These notes report only estimates from a machine-learned model of what the named methods would give, not calculations or measurements. Some random noise has been added.

The table lists the ML-predicted r2SCAN relaxed separation energy per unit area for an overlayer of Au(111) on Ti-ended aluminium diboride-type TiB2(0001) with an amount of C equivalent to 1.14 ML at the buried interface (remark: not checked against measurements) as about 0.62 J/m².
ML-predicted HSE06 predicts the binding energy (drop in energy from two distant neutral defects to one neutral pair) for a substitutional Sb atom with the Ag-on-Si substitution as its nearest neighbour in Si to be 1.12 eV.
Going by ML-predicted r2SCAN, the impurity-modified work of separation for the NiAl(110)/B-ended aluminium diboride-type ZrB2(0001) junction incorporating 1.0e15 N atoms per square centimetre (remark: not checked against measurements) should be about 1.14 J/m2.
Estimated pair binding energy for the C-on-As substitution next to Fe substituting for B in BAs (F-43m) (remark: all defects neutral) (ML-predicted HSE06): about 1.3 eV.
For the total association energy (energy released when the vacancy and all dopants come together, all species neutral) of a cluster of two Bi and two C substituted next to a vacancy in silicon, ML-predicted HSE06 yields about 5.0 eV.
Using ML-predicted HSE06, we find that the pair dissociation energy (energy needed to split the neutral pair into isolated neutral defects) for the nearest-neighbour configuration of Be at a site normally held by Ge and the Br-on-Ge substitution in germanium is about 2.0 eV.
Our ML-predicted HSE06 estimate of the binding energy for Na substituting for In paired with the O monovacancy at nearest-neighbour distance in bixbyite In2O3 (remark: all defects neutral) is 4.6 eV.
The interstitial detachment energy (cost of moving the added interstitial far from the cluster, all species neutral) that ML-predicted HSE06 assigns to the Cl interstitial added to a vacancy decorated with three B on adjacent substitutional sites in Si (Fd-3m) is 5.2 eV.
